Estimates for ideal, clean interfaces

Calculations on HgCdTe2 (001) [zincblende (100)] covered by Rb2P3 (001) with ML-estimated r²SCAN+rVV10 yield a work of interfacial separation of 0.37 J m-2.
With ML-estimated r²SCAN+rVV10, we obtain for Na2S (110) covered by HfS2 (0001) a work of interfacial separation of 0.32 J m-2.
With ML-estimated r²SCAN+rVV10, we obtain for Fm-3m TiN(100) on P63/mmc NiSb(10-10) a work of interfacial separation of 0.9 J m-2.
With ML-estimated r²SCAN+rVV10, we obtain for RbHoSe2 (10-14) covered by SiC2N4 (111) a work of interfacial separation of 0.78 J m-2.
With ML-estimated r²SCAN+rVV10, we obtain for Ta3N5 (001) covered by MgSc2S4 (110) a work of interfacial separation of 1.05 J m-2.
Calculations on ThRh3 (110) covered by ZrRu (110) with ML-estimated r²SCAN+rVV10 yield a work of interfacial separation of 4.43 J m-2.
Calculations on Pt(001) on Ta3N5(011) (pseudobrookite structure) with ML-estimated r²SCAN+rVV10 (remark: this method failed its lab check) yield a work of separation (WoS) of 2.33 J m-2.
Calculations on SiC (110) [F-43m] covered by YAg (111) with ML-estimated r²SCAN+rVV10 (remark: this method failed a lab check: work of separation) yield a work of interfacial separation of 2.84 J m-2.
Calculations on body-centered cubic W (110) covered by NiSb (0001) with ML-estimated r²SCAN+rVV10 yield a work of interfacial separation of 4.25 J m-2.
With ML-estimated r²SCAN+rVV10, we obtain for ZrTe (10-10) covered by VIr3 (100) a work of interfacial separation of 2.57 J m-2.
With ML-estimated r²SCAN+rVV10, we obtain for Pt3Sn(111) on Na2O(111) (antifluorite structure) (remark: this method failed a lab check: a work of adhesion's change between two substrates) a work of separation (WoS) of 0.79 J m-2.
With ML-estimated r²SCAN+rVV10, we obtain for Fm-3m LaMg3(100) on Fd-3m Fe3O4(100) a work of interfacial separation of 2.25 J m-2.
Calculations on GaSb (110) covered by LaMg3 (110) with ML-estimated r²SCAN+rVV10 (remark: this method failed a lab check: work of separation) yield a work of interfacial separation of 1.55 J m-2.
With ML-estimated r²SCAN+rVV10, we obtain for hexagonal Co (0001) covered by Cu2GeTe3 (121) a work of interfacial separation of 1.97 J m-2.
With ML-estimated r²SCAN+rVV10, we obtain for PbS (100) covered by ThRh3 (100) (remark: this method failed a lab check: work of separation) a work of interfacial separation of 3.13 J m-2.
Calculations on RbBr (110) covered by PtSn (10-10) with ML-estimated r²SCAN+rVV10 (remark: this method failed a lab check: work of separation) yield a work of interfacial separation of 0.45 J m-2.
Calculations on Fm-3m Ni(110) on Pm-3m TmMg(100) with ML-estimated r²SCAN+rVV10 yield a work of interfacial separation of 3.88 J m-2.
With ML-estimated r²SCAN+rVV10, we obtain for YIr2 (100) covered by Ni3Sn4 (100) a work of interfacial separation of 3.82 J m-2.
With ML-estimated r²SCAN+rVV10, we obtain for Nb (110) covered by NiAl (110) a work of interfacial separation of 3.93 J m-2.
With ML-estimated r²SCAN+rVV10, we obtain for the Ga (010)/Nb2O5 (110) interface (remark: this method failed a lab check: a work of adhesion's change between two substrates) a work of separation (WoS) of 0.89 J m-2.
With ML-estimated r²SCAN+rVV10, we obtain for Co2MnSi (111) covered by TiSb2 (101) a work of interfacial separation of 3.2 J m-2.
With ML-estimated r²SCAN+rVV10, we obtain for the CuZn (110)/TaN-terminated Ta2N (−12−11) interface (remark: this method has passed no lab check, and failed one on pairs that react) a work of separation (WoS) of 3.09 J m-2.
Calculations on HfSe2 (0001) covered by Cu3Ge (001) with ML-estimated r²SCAN+rVV10 (remark: this method failed a lab check: work of separation) yield a work of interfacial separation of 0.63 J m-2.
Calculations on ScRh3 (110) covered by Hf (0001) with ML-estimated r²SCAN+rVV10 yield a work of interfacial separation of 5.86 J m-2.